Estimates, from a fitted model

Table. ML-estimated static relative permittivity.
HfSr2SiO6 = 18
La5Br8 (C2/m) = 12
NiCa2TeO6 = 13
ZnBa2Si2S7 = 9
Al2K9I3O6 = 7.0
Ca0.1Sr0.9MnO3 = 53
Mo2CdEuO8 = 11
Rh4Cu2LuYbO11 = 16
Na2ZrW3O12 = 15
VCl = 7.0
ErSr4B3O10 = 10
Mg3SiTe2MoO12 = 10
InMnRbP2HO9 (P21/c) = 7.7
Y6SO12 = 13
LiI0.08Br0.92 = 13
ZnSiSb2 = 14
BrCl3 (Cmc21) = 3.7
Sr2EuNbO6 = 32
Sr3SbFeS3 = 15
Y1.89Zn0.11Ru2O7 = 17
Ba2GdTaLa0.0162Bi0.0018O6.04 = 39
PbTe0.41Sn0.59O3 = 42
SbCBr4NO = 9
CoTlF3 = 11